HfAuPtCu intermetallic (space group Amm2)
functional: ML-r2SCAN
unscreened plasma energy of free electrons: 4.0 eV

yttrium nitride Y6N5 (space group C2/m)
functional: ML-r2SCAN
unscreened plasma energy of free electrons: 3.2 eV

mercury gold silicide Hg2AuSi4 (space group R-3m)
functional: ML-r2SCAN
unscreened plasma energy of free electrons: 4.8 eV

Ba8Mg26Zn2Pd3 intermetallic (space group Amm2)
functional: ML-r2SCAN
unscreened plasma energy of free electrons: 2.5 eV

yttrium iridium telluride Y5IrTe4 (space group I4/m)
functional: ML-r²SCAN+rVV10
unscreened plasma energy of free electrons: 1.6 eV

titanium chromium carbide Ti3CrC (space group P4/mmm)
functional: ML-r2SCAN
unscreened plasma energy of free electrons: 2.7 eV

zirconium zinc boride ZrZn5B2 (space group Pmmm)
functional: ML-r2SCAN
unscreened plasma energy of free electrons: 4.9 eV

Sc2TiPt9 (space group P4/mmm)
functional: ML-r2SCAN
unscreened plasma energy of free electrons: 3.9 eV